Estimated by a model fitted to DFT

With ML-estimated HSE06, we obtain for the V_Hf-Cr_i pair in HfO2 (space group Pca21) an association energy for v_Hf(-1) + Cr_i(+3) → v_Hf–Cr_i(+2) of 4.32 eV.